Crystal	Symmetry	System	Method	Remark	Result
Cs3HfPaBi3O13	P2/c	-	ML-PBEsol+U	without LO-TO splitting	maximum zone-center phonon frequency (no LO-TO splitting) 695 cm-1
NiZnPb$_2$O$_6$	R3	-	ML-r2SCAN+U	-	effective mass of electrons 0.213 mₑ
titanium carbide (100) deposited on TlAs(110) [F-43m]	-	-	ML-r2SCAN+rVV10	this method failed a lab check	ideal work of separation 0.89 J m⁻²
GaZn$_2$Y$_5$	C2/m	-	ML-r2SCAN	-	bulk elastic modulus 55 GPa
monolayer α-In$_2$Se$_3$ (tetrahedral indium down)/cobalt disilicide (110)	-	-	ML-r2SCAN+rVV10	-	ideal work of separation (unrelaxed) 0.82 J m⁻²
Cs3Ba3Bi3B4Br14	C2/c	-	ML-r2SCAN+rVV10	-	effective mass of electrons 1.58 mₑ
(210) InKAs$_4$ surface	Pnma	from the bulk band edges	ML-r2SCAN	-	ionisation energy 4.21 eV
PtO$_2$	Pm	-	ML-PBEsol+U	-	electronic contribution to the dielectric constant 10.3
amorphous Al39La35Si15Sr11 oxide	-	-	ML-r2SCAN	a learned potential made the glass	estimated band gap E$_g$ including band-tail states 4.20 eV
Y$_2$O$_3$-SiO$_2$ glass (molar ratio 40.8:59.2)	-	-	ML-r2SCAN with HSE06's shift	a learned potential made the glass; this method failed a lab check	estimated Tauc optical gap 6.11 eV
(001) NbAs surface	I4$_1$md	-	an ML model of the study of adsorption in HSE06+D4 (starting from r2SCAN's structures)	-	HSE06+D4 adsorption energy of sulfur -3.65 eV
Ta$_2$GaC(0001)/tantalum(V) nitride (110)	-	-	ML-r2SCAN+rVV10 with HSE06 band edges	this method failed a lab check	Schottky barrier Φ$_n$ 0.18 eV